Properties predicted by machine learning:

We ran an ML model of a dielectric-dependent hybrid + spin-orbit coupling on β-Al$_{1.25}$In$_{0.5}$Ga$_{0.25}$O$_3$/β-Al$_{0.25}$In$_{0.25}$Ga$_{1.5}$O$_3$, (010) orientation, at the in-plane lattice constant of β-Ga$_2$O$_3$ (remark: this method failed a lab check) and found that its valence band offset E$_v$(β-Al$_{1.25}$In$_{0.5}$Ga$_{0.25}$O$_3$) − E$_v$(β-Al$_{0.25}$In$_{0.25}$Ga$_{1.5}$O$_3$) is -0.16 eV.

When NaTa$_x$Nb$_{1-x}$O$_3$ (x = 0.5)/KNb$_x$Sb$_{1-x}$O$_3$ (x = 0.75), (001) orientation, at the in-plane lattice constant of PbHfO$_3$ is calculated with an ML model of a dielectric-dependent hybrid + spin-orbit coupling (remark: this method failed a lab check), the valence band offset E$_v$(NaTa$_{0.5}$Nb$_{0.5}$O$_3$) − E$_v$(KNb$_{0.75}$Sb$_{0.25}$O$_3$) is 0.19 eV.

When BaTiO$_3$/NaSbO$_3$, (001) orientation, at the in-plane lattice constant of LaScO$_3$ is calculated with an ML model of a dielectric-dependent hybrid + spin-orbit coupling (remark: this method failed a lab check), the valence band offset E$_v$(BaTiO$_3$) − E$_v$(NaSbO$_3$) is 0.73 eV.

When β-Al$_{1.25}$In$_{0.25}$Ga$_{0.5}$O$_3$/β-Al$_{0.75}$In$_{0.5}$Ga$_{0.75}$O$_3$, (−201) orientation, at the in-plane lattice constant of β-Al$_{0.5}$In$_{0.25}$Ga$_{1.25}$O$_3$ is calculated with an ML model of a dielectric-dependent hybrid + spin-orbit coupling (remark: this method failed a lab check), the valence band offset E$_v$(β-Al$_{1.25}$In$_{0.25}$Ga$_{0.5}$O$_3$) − E$_v$(β-Al$_{0.75}$In$_{0.5}$Ga$_{0.75}$O$_3$) is -0.41 eV.

When Ca$_{0.5}$Pb$_{0.5}$Zr$_{0.5}$Hf$_{0.5}$O$_3$/Ba$_x$Pb$_{1-x}$SnO$_3$ (x = 0.5), (001) orientation, at the in-plane lattice constant of SrZrO$_3$ is calculated with an ML model of a dielectric-dependent hybrid + spin-orbit coupling (remark: this method failed a lab check), the valence band offset E$_v$(Ca$_{0.5}$Pb$_{0.5}$Zr$_{0.5}$Hf$_{0.5}$O$_3$) − E$_v$(Ba$_{0.5}$Pb$_{0.5}$SnO$_3$) is 0.99 eV.

When BiGaO$_3$/LaAl$_x$Lu$_{1-x}$O$_3$ (x = 0.75), (001) orientation, at the in-plane lattice constant of K$_{0.5}$Na$_{0.5}$NbO$_3$ is calculated with an ML model of a dielectric-dependent hybrid + spin-orbit coupling (remark: this method failed a lab check), the valence band offset E$_v$(BiGaO$_3$) − E$_v$(LaAl$_{0.75}$Lu$_{0.25}$O$_3$) is 0.70 eV.

When β-(In$_x$Ga$_{1-x}$)$_2$O$_3$ (x = 0.25)/β-Al$_{0.5}$In$_{0.25}$Ga$_{1.25}$O$_3$, (010) orientation, at the in-plane lattice constant of β-AlGaO$_3$ is calculated with an ML model of a dielectric-dependent hybrid + spin-orbit coupling (remark: this method failed a lab check), the valence band offset E$_v$(β-In$_{0.5}$Ga$_{1.5}$O$_3$) − E$_v$(β-Al$_{0.5}$In$_{0.25}$Ga$_{1.25}$O$_3$) is -0.03 eV.

When La0.5Y0.5LuO3/SrZr0.75Hf0.25O3 on PrScO3(001) is calculated with an ML model of a dielectric-dependent hybrid + spin-orbit coupling (remark: this method failed a lab check), the valence band offset E$_v$(La$_{0.5}$Y$_{0.5}$LuO$_3$) − E$_v$(SrZr$_{0.75}$Hf$_{0.25}$O$_3$) is 0.99 eV.

We ran an ML model of a dielectric-dependent hybrid + spin-orbit coupling on PbHfO$_3$/CaGeO$_3$, (001) orientation, at the in-plane lattice constant of KTa$_{0.25}$Nb$_{0.75}$O$_3$ (remark: this method failed a lab check) and found that its valence band offset E$_v$(PbHfO$_3$) − E$_v$(CaGeO$_3$) is 0.91 eV.

When PbHfO$_3$/Ba$_x$Pb$_{1-x}$SnO$_3$ (x = 0.5), (001) orientation, at the in-plane lattice constant of Ba$_{0.5}$Pb$_{0.5}$SnO$_3$ is calculated with an ML model of a dielectric-dependent hybrid + spin-orbit coupling (remark: this method failed a lab check), the valence band offset E$_v$(PbHfO$_3$) − E$_v$(Ba$_{0.5}$Pb$_{0.5}$SnO$_3$) is 0.86 eV.

When BiScO$_3$/YSc$_x$In$_{1-x}$O$_3$ (x = 0.75), (001) orientation, at the in-plane lattice constant of BaSn$_{0.5}$Ge$_{0.5}$O$_3$ is calculated with an ML model of a dielectric-dependent hybrid + spin-orbit coupling (remark: this method failed a lab check), the valence band offset E$_v$(BiScO$_3$) − E$_v$(YSc$_{0.75}$In$_{0.25}$O$_3$) is 0.82 eV.

We ran an ML model of a dielectric-dependent hybrid + spin-orbit coupling on KTa$_x$Sb$_{1-x}$O$_3$ (x = 0.5)/KNbO$_3$, (001) orientation, at the in-plane lattice constant of YGa$_{0.25}$Lu$_{0.75}$O$_3$ (remark: this method failed a lab check) and found that its valence band offset E$_v$(KTa$_{0.5}$Sb$_{0.5}$O$_3$) − E$_v$(KNbO$_3$) is -0.53 eV.